Estimates for ideal, clean interfaces

{"formula": "P42/mnm MoO2(001) on Fm-3m KF(100)", "xc": "estimated r²SCAN+rVV10", "remark": "this method failed a lab check: work of separation", "interfacial work of separation [J/m2]": 0.72}
{"formula": "film of LuIr2(110) [Fd-3m] on CoSb3(110) [Im-3]", "xc": "estimated r²SCAN+rVV10", "remark": "this method failed a lab check: work of separation", "interfacial work of separation [J/m2]": 3.15}
{"formula": "P-3m1 SiTe2(0001) on Cmcm TaB(001)", "xc": "estimated r²SCAN+rVV10", "interfacial work of separation [J/m2]": 2.2}
{"formula": "P6/mmm YCu5(11-21) on Pm-3m LaSn3(110)", "xc": "estimated r²SCAN+rVV10", "interfacial work of separation [J/m2]": 2.23}
{"formula": "film of Ru(10-10) [P6_3/mmc] on NbBO4(100) [I4_1/amd]", "xc": "estimated r²SCAN+rVV10", "remark": "this method failed a lab check: work of separation", "interfacial work of separation [J/m2]": 1.54}
{"formula": "film of Co(100) [Fm-3m] on LaP(100) [Fm-3m]", "xc": "estimated r²SCAN+rVV10", "remark": "this method failed a lab check: work of separation", "interfacial work of separation [J/m2]": 2.22}
{"formula": "film of Ag(100) [Fm-3m] on Sr3P4(100) [Fdd2]", "xc": "estimated r²SCAN+rVV10", "remark": "this method failed a lab check: work of separation", "interfacial work of separation [J/m2]": 1.27}
{"formula": "film of Zr(0001) [P6_3/mmc] on NdScO3(100) [Pnma]", "xc": "estimated r²SCAN+rVV10", "remark": "this method failed a lab check: work of separation", "interfacial work of separation [J/m2]": 2.31}
{"formula": "film of Cu(110) [Fm-3m] on WN(10-12) [P-6m2]", "xc": "estimated r²SCAN+rVV10", "interfacial work of separation [J/m2]": 3.86}
{"formula": "Pm-3m AuZn(100) on I-42d ZnSnP2(100)", "xc": "estimated r²SCAN+rVV10", "remark": "this method failed a lab check: work of separation", "interfacial work of separation [J/m2]": 1.4}
{"formula": "film of NiSi(011) [Pnma] on HoTl(110) [Pm-3m]", "xc": "estimated r²SCAN+rVV10", "interfacial work of separation [J/m2]": 2.8}
{"formula": "film of PbBi2S4(001) [Pnma] on Sr3Ti2O7(001) [I4/mmm]", "xc": "estimated r²SCAN+rVV10", "interfacial work of separation [J/m2]": 0.43}